Please note that all values here are machine-learned estimates of the indicated method's results, not actual calculations or measurements. Some random noise has been added.

The neutral binding energy (referenced to the two isolated neutral defects, positive if pairing is favoured) obtained with ML-predicted HSE06 for substitutional F on the O site and H on the O sublattice side by side in rock-salt MgO is 3.00 eV.
ML-predicted HSE06 pair binding energy (neutral charge states, negative if unbound) for a single Na atom replacing Sr with C on the O sublattice as its nearest neighbour in SrTiO3 (I4/mcm): 0.28 eV.
Evaluating the relaxed work of adhesion for the Cd(0001)/molybdenum disilicide-type MoSi2(110) stack with 7.6e14 N atoms per square centimetre between the layers (remark: this method has passed no lab check, and failed one on pairs that react) with ML-predicted r2SCAN+rVV10 gives 1.1 J/m².
Density functional theory with ML-predicted r2SCAN+rVV10 puts the relaxed work of adhesion for Au(001) on lithium niobate-type LiTaO3(10-10) with Al at an areal density of 12.8 nm^-2 trapped beneath the film (remark: this method failed a lab check: a work of adhesion's change between two substrates) at about 1.58 J/m2.
As for the Bi_Si substitutional defect sitting between the IrGa film and the SiGe(110) surface (remark: an idealized interface), the segregation energy with ML-predicted r2SCAN comes out at -1.2 eV.
The ML-predicted r2SCAN value of the relaxed separation work (lower of the values for leaving the impurity on the film or on the substrate) for the interface between Cr(110) and antifluorite-type Na2O(111) containing 7.7 O atoms per square nanometre (remark: not checked against measurements) is about 0.4 J/m2.
ML-predicted r2SCAN segregation energy per atom (most stable interface position minus a position inside the semiconductor) for the Na interstitial located at the SiGe(110)/V5Si3 (relaxed from COD 1539602) boundary (remark: an idealized interface): -2.0 eV.
ML-predicted r2SCAN predicts the work of separation for the NiAl(110)/Al-ended 211 MAX-type Ti2AlC(0001) boundary decorated with C at a dose of 3.4e14 cm^-2 (remark: not checked against measurements) to be 2.0 J/m2.
With the ML-predicted HSE06 functional, the binding energy (drop in energy from two distant neutral defects to one neutral pair) for interstitial Hf directly beside one Mg atom in place of a host Al atom in AlN works out to about 5.5 eV.
Within ML-predicted HSE06, the vacancy-dopant cluster binding energy (amount by which the neutral cluster lies below all its isolated neutral parts) for the dopant-decorated vacancy In3BV in Ge (Fd-3m) comes to about 3.0 eV.
In this work, the neutral binding energy (referenced to the two isolated neutral defects, positive if pairing is favoured) for a single S interstitial and one Cu atom in place of a host W atom side by side in bulk 2H-WSe2 at the ML-predicted HSE06 level is 1.5 eV.
In the case of Sn(100) deposited over S at a coverage of 0.40 ML on W-ended WC(0001) (tungsten carbide structure) (remark: this method has passed no lab check, and failed one on pairs that react), the work of separation from ML-predicted r2SCAN+rVV10 is 1.10 J/m².
If ML-predicted r2SCAN+rVV10 is used for the interface between Pb(111) and Ti-ended 211 MAX-type Ti2AlC(0001) containing an amount of C equivalent to 3/4 ML (remark: this method has passed no lab check, and failed one on pairs that react), the resulting relaxed work of separation (cost per unit area of detaching the film, with the impurity on the more favourable face) is 1.8 J/m².
For a layer of Sn(100) on a substrate of MoO2(010) (tugarinovite structure) with Mn at an areal density of 8.4 nm^-2 sandwiched between them (remark: this method has passed no lab check, and failed one on pairs that react), ML-predicted r2SCAN+rVV10 gives the work of separation after relaxation as about 1.3 J/m2.
The neutral-pair binding energy for Na occupying one Ge site and Zn on the Ge sublattice side by side in SiGe (F-43m), according to ML-predicted HSE06, is 1.4 eV.
ML-predicted HSE06 neutral-pair binding energy (positive when the pair is more stable than its separate neutral parts) for substitutional Sb on the O site next to N at a site normally held by O in fluorite CeO2: about 0.73 eV.
